Learned estimates of DFT results (not calculations).

* Hf8H9CoNO6 [P-1]: ML-r²SCAN+rVV10 T_Debye 398 K
* CoWO3(BO3) [P-1]: ML-r²SCAN+U T_Debye 480 K